At the ML-r2SCAN+rVV10 level, BiMnLa2 in Pnma shows a cohesive energy with SOC of 4.0 eV/atom.
According to ML-DFT-r2SCAN, AuHf3N in Pm-3m has a cohesive energy with SOC of 6.4 eV/atom.
At the ML-DFT-r2SCAN level, Pd2RhMg3La3 in P-62m shows a cohesive energy with SOC of 4.0 eV/atom.
According to ML-DFT-r2SCAN, NiBiLiO4 in Imma has a cohesive energy with SOC of 4.0 eV/atom.
At the ML-DFT-r2SCAN level, Ga2IrPtLa in P4/nmm shows a cohesive energy with SOC of 5.1 eV/atom.
According to ML-r2SCAN+rVV10, Ga2YSb2 in R-3m has a cohesive energy with SOC of 3.6 eV/atom.
At the ML-DFT-r2SCAN level, Cu6Zn3As4S12 in P-1 shows a cohesive energy with SOC of 3.4 eV/atom.
At the ML-DFT-r2SCAN level, InAg4Cr5 in P4/mmm shows a cohesive energy with SOC of 3.0 eV/atom.
At the ML-DFT-r2SCAN level, Pt3RuNi5Cu6 in P3m1 shows a cohesive energy with SOC of 4.6 eV/atom.
At the ML-DFT-r2SCAN level, Gd6Sn3BiF27 in R-3m shows a cohesive energy with SOC of 5.3 eV/atom.
At the ML-r2SCAN+rVV10 level, Mo3Te2Se4 in P-6m2 shows a cohesive energy with SOC of 4.2 eV/atom.
At the ML-r2SCAN+rVV10 level, C18H36Cl4N8S6Zn in P-1 shows a cohesive energy with SOC of 4.2 eV/atom.